Sc2O3-Li2O-La2O3-SiO2 glass (24.6 mol% SiO2, 18.4 mol% Li2O and 18.4 mol% La2O3, balance Sc2O3); ML-r²SCAN+rVV10 (remark: a learned potential made the glass); energy of formation ΔE_f: -3.46 eV atom⁻¹
CaIn2Se4 [Cccm, No. 66]; ML-r²SCAN+rVV10; m_h: 0.73 mₑ
HfSeS2 [P21/m, No. 11], carriers: electrons; ML-HSE06 with spin-orbit coupling where it matters, over all directions; electron band mass: 0.45 mₑ
Cs2InAlSe4 [C2/c, No. 15]; ML-DFT (r2SCAN); m_h: 2.22 mₑ
ZnO-SiO2-WO3 glass (29 mol% SiO2 and 13 mol% WO3, balance ZnO); ML-r²SCAN+rVV10 (remark: a learned potential made the glass); energy of formation ΔE_f: -2.19 eV atom⁻¹
Zn3Ga5Ag5Hg2S15 [P1, No. 1]; ML-r²SCAN+rVV10; isotropic average of the lattice thermal conductivity tensor at room temperature without isotopic disorder (phonon Boltzmann equation, r2SCAN meta-GGA): 0.69 W m⁻¹ K⁻¹
amorphous Y35Si34Mg23B8 oxide; ML-r²SCAN+rVV10 (remark: a learned potential made the glass); mass density (ρ): 3.71 g/cm³
amorphous Al47Hf26N19Bi8 oxide; ML-r²SCAN+rVV10 (remark: a learned potential made the glass); energy of formation ΔE_f: -2.99 eV atom⁻¹
film of HfNi2Si2 on diamond(111); ML-r²SCAN with HSE06 band edges (remark: this method failed a lab check); E_c − E_F at the interface: 4.30 eV
RbF·2H2O [Pmc21, No. 26]; ML-r²SCAN+rVV10 (remark: without LO-TO splitting); ω_max(Γ): 3655 cm-1
Na2La2Cu(BO3)3 [Amm2], neutral O vacancy, O-rich; ML-DFT (r2SCAN); formation energy: 5.47 eV
NbS [P63/mmc, No. 194], (10-12)-oriented surface; ML-DFT (r2SCAN); vacuum work function: 3.69 eV
Ca4CuLa4 [I4/mmm, No. 139]; ML-DFT (r2SCAN); bulk modulus K: 22.3 GPa
RaSc2Te4 [Pnma, No. 62], (111)-oriented surface; an ML model of the study of adsorption in HSE06 (starting from r²SCAN's structures); ΔE_ads(H2O) at the HSE06 level: -1.02 eV
AlxGa1−xSb (x = 0.875)/GaSb heterostructure grown on InAs(001); ML-HSE06 + spin-orbit coupling (remark: this method failed a lab check); valence band offset of Al0.875Ga0.125Sb with respect to GaSb: -0.39 eV
Ba3Ni2YO9 [P63/mmc, No. 194], temperature: 300 K; ML-r²SCAN+U; lattice thermal conductivity κ_pure of isotopically pure material: 3.3 W m⁻¹ K⁻¹